Machine-learning estimates, not calculations

With surrogate HSE06, we obtain for the P–Sb complex (P_Ga–Sb_In) in CuAu-I ordered InGaAs₂ (P4̄m2, tetragonal) (compositionally ordered alloy) a binding energy (positive if bound) for P_Ga⁰ + Sb_In²⁺ ⇌ (P_Ga-Sb_In)²⁺ of 0.22 eV.